These calculated values have been blurred a little, so none is exact.

We consider β-Al0.75In0.25GaO3/β-Al0.75Ga1.25O3 on β-Ga2O3(010) (remark: this method failed a lab check: barrier for holes), for which the approximate dielectric-dependent hybrid + SOC valence band step from β-Al<sub>0.75</sub>Ga<sub>1.25</sub>O<sub>3</sub> to β-Al<sub>0.75</sub>In<sub>0.25</sub>GaO<sub>3</sub> is about 0.1 eV.
If you need the pairing energy for Al<sub>Ga</sub>[0] + Sn<sub>Ga</sub>[1+] → (Al<sub>Ga</sub>-Sn<sub>Ga</sub>)[1+] (isolated defects minus complex) for the Al<sub>Ga</sub>–Sn<sub>Ga</sub> complex in wurtzite GaN (P6<sub>3</sub>mc), approximate r²SCAN gives about 0.00 eV.
Applied to 1L-SnS<sub>2</sub>/1L-PtSSe, approximate r2SCAN+rVV10 with HSE06 band edges gives the conduction band step from PtSSe to SnS<sub>2</sub> as about -1.31 eV.
Turning to the Cu<sub>Ga</sub>–Zn<sub>Ga</sub> complex in zinc-blende AsGa (F-43m), the approximate HSE06 pairing energy for Fermi energy at the valence band edge (isolated defects minus complex) amounts to 0.34 eV.
The table lists the approximate HSE06 energy to transfer the dopant from the GaAs interior to the interface for B in place of Al or Ga at the interface of Al0.25Ga0.75As on GaAs(001) (1.56×10¹⁴ per cm²) as about -0.02 eV.
The entry for the C<sub>O</sub>–Sr<sub>Zr</sub> complex in baddeleyite (O<sub>2</sub>Zr) (remark: C_O–Sr_Zr(+4) is lower with its parts further apart; the host may rearrange around C_O–Sr_Zr(+4); C_O–Sr_Zr(+4) may not be converged) records the approximate r²SCAN transition level ε(2+/4+) measured from the VBM as about 1.5 eV.
With exchange and correlation described by approximate HSE06, the transition level ε(3−/1−) measured down from the CBM for the C<sub>O</sub>–Li<sub>i</sub> complex in m-HfO<sub>2</sub> (remark: at or just beyond a band edge in HSE06) is about 0.10 eV.
The energy to transfer the dopant from the GaSb interior to the interface obtained with approximate r²SCAN for interfacial Ga-site B in the InAs/GaSb(001) heterostructure (0.66 × 10¹⁴ atoms per square centimeter) is -0.05 eV.
Applied to C on O's site next to Mg on Si's site in α-quartz SiO2 (P3221) (remark: C_O–Mg_Si(+2) has rearranged away from the named sites; C_O–Mg_Si(+2) may not be converged; C_O–Mg_Si(+1) may not be converged), approximate PBE0 gives the transition level ε(1+/2+) measured from the VBM as about 3.4 eV.
The approximate HSE06 result for the pairing energy for neutral defects (isolated defects minus complex) of Al on Hf's site next to Sn on Hf's site in monoclinic HfO2 (P21/c) is -0.15 eV.
The pairing energy for neutral defects (isolated defects minus complex) obtained with approximate HSE06 for the Al<sub>Zr</sub>–Hf<sub>Zr</sub> complex in m-O<sub>2</sub>Zr is about 0.29 eV.
Applied to 1L-CH/1L-GaGeTe, approximate r2SCAN+rVV10 with HSE06 band edges gives the conduction band step from GaGeTe to CH as 2.66 eV.
Question: For In on Ga's site next to Zn on Ga's site in wurtzite GaN (P63mc), what is the pairing energy for neutral defects (isolated defects minus complex) in approximate HSE06? Answer: 0.2 eV.
Applied to the Re–vacancy pair moving on the Ni sublattice in fluorite-type NiSi<sub>2</sub> (remark: The final single points moved r2SCAN's barrier by +0.30 eV, so it depends on the k-points, or on which electronic state a run finds; In r2SCAN the search met a form with two or more host atoms on other elements' sites, 2.6 eV under the path's top; The r2SCAN search in 96 sites also met a path whose top is at only about 2.8 eV), approximate r²SCAN gives the highest saddle-point energy for solute jumps as 4.3 eV.
With approximate r2SCAN (VASP, relaxed), the segregation energy with respect to a bulk site for P substituting for Si in plane 4 (site 1, 4 Si neighbors) at the a-Co<sub>0.50</sub>Si<sub>0.50</sub>/Si interface, sample 2 is about -1.06 eV.
